Machine-learning estimates, not calculations

the TiAl(101)/MnP-structured NiSi(111) interface was studied in estimated r2SCAN+rVV10 (remark: this method has passed no lab check, and failed one on pairs that react), where its ideal work of separation (W_sep) equals 3.4 J m-2.
hexagonal SrAg5(11-21) on top of cubic YPt2(110) was studied in estimated r2SCAN+rVV10, where its separation work equals 2.4 J m-2.
monoclinic Pt6Si5(001) on top of rhombohedral Mo3Te4(10-11) was studied in estimated r2SCAN+rVV10, where its separation work equals 1.3 J m-2.
tetragonal Fe2B(001) on top of orthorhombic CdP2(010) was studied in estimated r2SCAN+rVV10 (remark: this method failed a lab check: work of separation), where its separation work equals 2.6 J m-2.